Calculated results with some random noise added

approximate DFT-HSE06 predicts that In$_\text{Si}$–Se$_\text{Si}$ in Si (remark: at or just beyond a band edge in HSE06) has a (0/-1) defect level below the bottom of the conduction band of -0.25 eV.
approximate DFT-HSE06 predicts that C$_\text{N}$–Ti$_\text{Si}$ in beta-Si$_{3}$N$_{4}$ in P6$_{3}$/m, no. 176 has a (-1/-2) defect level below the bottom of the conduction band of 0.65 eV.
approximate DFT-HSE06 predicts that Si$_\text{Hf}$–Si$_\text{Hf}$ in hafnon (HfSiO$_{4}$) has a (+3/+2) defect level below the bottom of the conduction band of 6.57 eV.
approximate DFT-HSE06 predicts that Lu$_\text{Hf}$–Mg$_\text{Hf}$ in monoclinic HfO$_{2}$ (remark: the host may rearrange around Lu_Hf–Mg_Hf(+1); the host may rearrange around Lu_Hf–Mg_Hf(0)) has a (+1/0) defect level below the bottom of the conduction band of 5.1 eV.
approximate DFT-HSE06 gives Mg$_\text{Al}$–N$_\text{O}$ in α-Al$_{2}$O$_{3}$ in R$\bar{3}$c, no. 167 a (0/-1) defect level below the bottom of the conduction band of 5.65 eV.
approximate DFT-HSE06 predicts that Li$_\text{Al}$–Si$_\text{Al}$ in AlN has a (+1/0) defect level below the bottom of the conduction band of 4.9 eV.
approximate DFT-HSE06 predicts that F$_\text{O}$–V$_\text{O}$ in ZnO has a (+3/+1) defect level below the bottom of the conduction band of 1.1 eV.
approximate DFT-HSE06 gives F on O's site next to interstitial H in α-quartz SiO2 in P3221 a (+2/0) defect level below the bottom of the conduction band of 5.14 eV.
approximate DFT-HSE06 predicts that Si vacancy in Si2N2O in Cmc21 (remark: a lower state of v_Si(+1) may be missing; v_Si can rearrange into a lower defect) has a (+1/0) defect level below the bottom of the conduction band of 5.2 eV.